Estimates for ideal, clean interfaces

Formula  Functional  Remark  Work of separation [J/m²]
Y(0001)/NaTaO3(120) (orthorhombic perovskite type) stack  surrogate r2SCAN+rVV10  this method failed a lab check: a work of adhesion's change between two substrates  2.02
Pnnm PtGe2(110) on Fm-3m Pt(111)  surrogate r2SCAN+rVV10  -  3.2
orthorhombic Co2Si(001) covered by α-Pt2Si(101)  surrogate r2SCAN+rVV10  -  3.48
Au(001)/W-terminated W2B(001) (CuAl2 type) stack  surrogate r2SCAN+rVV10  this method has passed no lab check, and failed one on pairs that react  4.05
rhombohedral CdCl2(0001) covered by L12 CuAu3(111)  surrogate r2SCAN+rVV10  this method failed a lab check: work of separation  0.36
orthorhombic Ba3P4(010) covered by orthorhombic InGaN2(100) [wurtzite (11-20)]  surrogate r2SCAN+rVV10  -  1
tetragonal Na2HgO2(001) covered by tetragonal WSi2(101)  surrogate r2SCAN+rVV10  this method failed a lab check: work of separation  0.84
Pm-3m PrB6(111) on P-6m2 TaN(10-11)  surrogate r2SCAN+rVV10  -  3.06
Fm-3m InTe(100) on Fm-3m GeTe(110)  surrogate r2SCAN+rVV10  this method failed a lab check: work of separation  0.49
I4/mmm In(001) on Ia-3d Y3Al5O12(110)  surrogate r2SCAN+rVV10  this method failed a lab check: work of separation  1.26
Pm-3m HfRu(100) on I4/m Zr5Te4(100)  surrogate r2SCAN+rVV10  -  2.73
tetragonal BaTiO3(110) covered by cubic BaNbO3(100)  surrogate r2SCAN+rVV10  this method failed a lab check: work of separation  1.91
cubic SrS(100) covered by rhombohedral KErTe2(10-11)  surrogate r2SCAN+rVV10  -  0.33
hexagonal AcCl3(10-10) covered by rhombohedral MgAl2Se4(0001)  surrogate r2SCAN+rVV10  -  0.13
CsCl-type TbZn(111) covered by antiperovskite Ti3InN(100)  surrogate r2SCAN+rVV10  -  2.81
hexagonal Mg(0001) covered by CsCl-type NdHg(110)  surrogate r2SCAN+rVV10  -  1.47
orthorhombic Ru5Si3(010) covered by orthorhombic Y3Ge4(001)  surrogate r2SCAN+rVV10  -  3.3
rhombohedral BaTiO3(11-20) covered by cubic LaCd(110)  surrogate r2SCAN+rVV10  this method failed a lab check: work of separation  2.29
SiO2(001) (P4_12_12) covered by orthorhombic ScAlO3(100)  surrogate r2SCAN+rVV10  -  2.63
cubic GaP(110) covered by cubic LaPt2(110)  surrogate r2SCAN+rVV10  this method failed a lab check: work of separation  2.11
Fd-3m Si(110) on P-31m CaSb2O6(10-12)  surrogate r2SCAN+rVV10  -  1.82
cubic BaS(100) covered by CrB-type TaB(001)  surrogate r2SCAN+rVV10  this method failed a lab check: work of separation  1.67
orthorhombic Pd3Te2(110) covered by cubic LaMg(100)  surrogate r2SCAN+rVV10  -  3.06
trigonal Sc2C(0001) covered by monoclinic MoO2(010)  surrogate r2SCAN+rVV10  -  3.93